Estimates from a network trained on simulations for materials that may not exist.

Q: What does ML-DFT (r2SCAN) give for orthorhombic Mg2CaS3 (magnesium calcium sulfide) (Fdd2)?
A: The mean vibrational frequency is 223 cm^-1.

Q: What does ML-r2SCAN+rVV10 give for hexagonal NaSrN (sodium strontium nitride) (P-62m)?
A: The second-order elastic constant C11 is 98 GPa.

Task: estimate the ML-r2SCAN+U result for SrBi3Fe3TiO12 (R3).
Answer: vib. free energy (298 K) 23 meV per atom

Q: What does ML-r2SCAN+rVV10 give for monoclinic NaMgAlAs2 (sodium magnesium aluminum arsenide) (P2/m)?
A: The largest gap in the vibrational density of states (VDOS) is 16 cm^-1.

Q: What does ML-hybrid DFT (HSE06) give for CuAu2TaS4 (P-42m)?
A: The predicted Eg^SOC is 2.01 eV.

Q: What does ML-r2SCAN+rVV10 give for a MoS2(0001) (R3m)/GdAlO3(110) (Pnma) stack?
A: The interfacial dipole is 0.05 eV.

Task: estimate the ML-r2SCAN+rVV10 shifted to the HSE06 gap result for triclinic BaTe3S6 (P-1).
Answer: long-wavelength refractive index 3.25

Task: estimate the ML-DFT (r2SCAN) result for monoclinic ordered AgGaSe1.5S0.5 (C2).
Answer: DOS effective mass m*_DOS (holes) 0.82 m0